Values estimated by a neural network.

Calculations on a vacancy on the Cu sublattice in Cu3NbTe4 (space group P-43m) (optimal growth conditions for forming the defect) with ML-r2SCAN+rVV10 with HSE06 band edges (remark: further charges may be stable) yield a formation energy with Fermi level at valence band top (charge -1) of 1.04 eV. Calculations on ZnAgIrO4 (space group Imma) with ML-r2SCAN+U yield a longitudinal sound speed of 4.78 km/s. With ML-r2SCAN+rVV10, we obtain for CaHfS3 (space group C2/m) a predicted least direct gap of 1.92 eV. Calculations on C2H3KN4O4 (space group P2_1/c) with ML-DFT-r2SCAN yield a transverse sound speed of 2.24 km/s. With ML-DFT-r2SCAN, we obtain for ordered LaMg0.2Zn0.8 (space group P4/mmm) a sunlight absorbed by an opaque piece of 37.9 %. With ML-r2SCAN+rVV10 and r2SCAN, we obtain for K3NaHg2Se3O12 (space group P2_1/c) a hole polaron binding of 260 meV. With ML-r2SCAN+rVV10 shifted to the HSE06 gap, we obtain for KNaThTe3 (space group Cmcm) a predicted onset above band gap of 0.303 eV. Calculations on Ge8I16Br7F (space group P-6) with ML-r2SCAN+SOC yield a conduction spin splitting of 0.7 meV.